Rough figures, taken from calculations and perturbed at random.

Result for the In0.1875Al0.8125As/AlAs heterojunction, strained to In0.1875Al0.8125As (110), approximate HSE06 + spin-orbit coupling level, electron barrier from the first layer into the second: about -0.23 eV.
When a Σ13(510) W grain boundary with Si at interstitial site 3 is treated with approximate r2SCAN, the segregation energy per defect is about 0.3 eV.
Property: segregation energy per defect; system: the Ir Σ11(113) grain boundary with O at interstitial site 1; approximate r²SCAN (VASP, on a learned potential's structure, cutoff ev: 450, mesh ang: 32) value: -1.7 eV.
Checked the approximate r²SCAN+rVV10 work of separation for ZrTe2(0001) (P-3m1) on Ti3Al(0001) (P63/mmc) and got 1.47 J/m².
As for the SnO2(100) (P42/mnm)/Cs2P3(001) (Fmmm) interface, the valence offset (film less substrate) with approximate r²SCAN+rVV10 with HSE06 band edges comes out at about -2.9 eV.
The approximate r2SCAN unrelaxed work of separation for AuSn on amorphous Al2O3 (remark: a learned potential made the glass) is about 0.71 J/m².
Entry for a pair made of N replacing O and Sn replacing In in GaInO4Zn (P2/m, ordered alloy phase): approximate r2SCAN metastable transition level above valence band (+2/+1) = about -0.26 eV.
Going by approximate r²SCAN+rVV10 with HSE06 band edges, the electron barrier for a Ba3SnO(100) (Pm-3m)/Ca2GeO4(010) (Pnma) Schottky contact (remark: this method failed a lab check: a barrier's change between two metals on one substrate) should be 0.1 eV.
Our approximate HSE06 estimate of the binding energy (positive if they attract) (between neutral defects) for a pair made of interstitial F and interstitial H in GaInO4Zn (P2/m, ordered alloy phase) (remark: F_i can rearrange into a lower defect) is 3.3 eV.
Approximate r2SCAN puts the solute-vacancy binding energy (positive if they attract) for W migration by the vacancy mechanism in Au (Fm-3m, fcc, on Au's site, paired with a vacancy of Au) at about 0.10 eV.
Q: What is the approximate r2SCAN segregation energy (from the interior of Si0.5Ge0.5) for In in place of Ge or Si at the interface of Si0.5Ge0.5 on Si(111) (0.65×10¹⁴ per cm²) (remark: the alloy is an ordered stand-in)? A: about 0.0 eV.
Q: What is the approximate HSE06 migration barrier (in all three dimensions) for migration of the Ru interstitial in BN (F-43m, zinc-blende, q=+1, unpaired electrons: 1)? A: 2.6 eV.
The approximate r2SCAN prediction for the activation energy of diffusion of W migration by the vacancy mechanism in Ta (Im-3m, bcc, on Ta's site, paired with a vacancy of Ta) is about 4.48 eV.
Q: What is the approximate HSE06 binding energy (positive if they attract) (between neutral defects) for a pair made of a substitutional Sb atom and a substitutional Sn atom in diamond cubic Si (Fd-3m)? A: about 0.27 eV.
Approximate HSE06 + spin-orbit coupling predicts the hole barrier from the first layer into the second for the In0.9375Al0.0625As0.75P0.25/InAs0.4375P0.5625 heterojunction, strained to InAs (110) to be about 0.00 eV.
Note on Be on Ga's site in wurtzite GaN (P63mc): transition level below conduction band (0/-1) with approximate HSE06 is 2.63 eV.
The approximate r²SCAN+rVV10 with HSE06 band edges result for the valence offset (film less substrate) of Pmc21 InGaN2(100) [wurtzite (11-20)] on P42/nmc Zn3P2(001) is -1.36 eV.
